crystal & symmetry & theory & wavenumber ν̃ of the most intense IR line [cm⁻¹] \\
\hline
ordered InTe$_{1.5}$S$_{4.5}$ & Pnma & ML-DFT-r2SCAN & 195 \\
K$_{2}$ThSc$_{2}$Cu$_{2}$Si$_{2}$Se$_{10}$ & C2/m & ML-r2SCAN+rVV10 and r2SCAN & 375 \\
AgCdVTe$_{4}$ & Pnma & ML-DFT-r2SCAN & 240 \\
Sr$_{3}$Cu$_{7}$BS$_{8}$ & C2/m & ML-r2SCAN+rVV10 and r2SCAN & 696 \\